Surrogate-model predictions

We ran surrogate r2SCAN+rVV10 on Al3Sc (111) on RuB2 (210) (remark: this method has passed no lab check, and failed one on pairs that react) and found that its work of separation W_sep is 3.07 J/m^2.